ML-r2SCAN predicts that orthorhombic YbAgSb (Pnma, No. 62) has a stiffness coefficient c11 of 99 GPa. ML-r2SCAN gives monoclinic Y16Th6Al9Cu2Pd15 (C2/m, No. 12) a stiffness coefficient c11 of 126 GPa. ML-r2SCAN gives trigonal ScGaTeO6 (P312, No. 149) a stiffness coefficient c11 of 344 GPa. ML-r2SCAN predicts that rhombohedral Ba3Pt8Zn (R3m, No. 160) has a stiffness coefficient c11 of 186 GPa. ML-r2SCAN gives trigonal Mn2ZnBi2Te4O2 (P31m, No. 157) a stiffness coefficient c11 of 82 GPa. ML-r2SCAN+rVV10 gives monoclinic Mn4V10GaTe18Se (P2/m, No. 10) a stiffness coefficient c11 of 88 GPa. ML-r2SCAN+rVV10 gives rhombohedral InSnTe2 (R-3m, No. 166) a stiffness coefficient c11 of 72 GPa. ML-r2SCAN gives orthorhombic K5Ir6 (Cmmm, No. 65) a stiffness coefficient c11 of 80 GPa.